orthorhombic As2O5 (arsenic pentoxide) (Pnma), (100) face, from the bulk band edges
functional: ML-r2SCAN
ionization energy: 9.8 eV

NaInS2 (10-14) on top of CoAl2O4 (100)
functional: ML-r2SCAN+rVV10 with HSE06 band edges
valence offset (film less substrate): 0.2 eV

monoclinic Nd3Ir8Ga3 (C2/m), (201) face
functional: ML-r2SCAN
work function: 3.9 eV

InP/GaAsSb (Sb content 93.75%) heterojunction, strained to InP (001)
functional: ML-HSE06 + spin-orbit coupling
remark: this method failed a lab check
electron barrier from the first layer into the second: 0.5 eV

monoclinic SbO2(OH)·H2O (Pc)
functional: ML-HSE06
estimated band gap: 4.3 eV

AlPSb (Sb content 50%)/SiGe (Ge content 25%) heterojunction, strained to GaAs (110)
functional: ML-HSE06 + spin-orbit coupling
remark: this method failed a lab check
hole barrier from the first layer into the second: -0.1 eV

orthorhombic BaSrNb2O6 (Pmm2)
functional: ML-r2SCAN+rVV10
formation energy: -3.2 eV per atom

amorphous SiO2/HfO2 gate stack with 75% Rb–25% Tc oxide dipole layer
functional: ML-r2SCAN
remark: a learned potential made the glass; this method failed a lab check; the HfO2 is largely crystalline
threshold shift: -1.51 V

KO (110) on top of WSe2 (0001)
functional: ML-r2SCAN+rVV10 with HSE06 band edges
valence offset (film less substrate): 0.1 eV

monoclinic Na2Ti6O13 (sodium hexatitanate) (C2/m), neutral point defect V_O, O-rich growth conditions
functional: ML-r2SCAN
formation energy: 5.3 eV

orthorhombic ThCo2Rh3 (Cmmm), (131) face
functional: ML-r2SCAN
surface energy: 1.9 J/m²

monoclinic MnGeO4 (P21/c), 300 K
functional: ML-r2SCAN+U
isotopically pure lattice thermal conductivity: 31 W/(m K)

SO (Pca21)
functional: ML-r2SCAN+rVV10
bulk modulus: 13 GPa

orthorhombic ScAs (scandium arsenide) (Cmcm)
functional: ML-r2SCAN
phonon-limited resistivity at 300 K: 28 μΩ cm

monoclinic Mn2P2S6 (C2/m), point defect H_i, at the chemical potential limit most favorable to the defect
functional: ML-r2SCAN+rVV10 with HSE06 band edges
remark: further charges may be stable
formation energy with Fermi level in mid gap: 1.6 eV

amorphous 80.7SiO2–17Al2O3–2.3MgO (mol%)
functional: an ML model of a learned potential
density: 2.3 g/cm³

CsNiGa2(VO4)3·2H2O (C2/c)
functional: ML-HSE06
electronic permittivity: 3.2

In0.875Al0.125As/GaAs0.625Sb0.375 on GaAs(110)
functional: ML-HSE06 + spin-orbit coupling
remark: this method failed a lab check
hole barrier from the first layer into the second: -0.2 eV

cubic FeRh (iron rhodium) (Pm-3m), migration of the rhodium interstitial, path: the easiest
functional: ML-r2SCAN on a learned potential's paths
migration barrier: 0.3 eV

amorphous Ta56Si31Ba13 oxide
functional: ML-r2SCAN
remark: a learned potential made the glass
static dielectric constant: 12

cubic NiSiS (P-43n), (110) face
functional: ML-r2SCAN
ionization energy: 5.4 eV

hexagonal Y3Pd2Au3 (P-62m), (11-20) face
functional: ML-r2SCAN
surface energy: 1.2 J/m²

tetragonal AgZn2GaO4 (I-42m)
functional: ML-r2SCAN
static dielectric constant: 10

La2Ir2S7 (Fd-3m)
functional: ML-HSE06
estimated band gap: 0.0 eV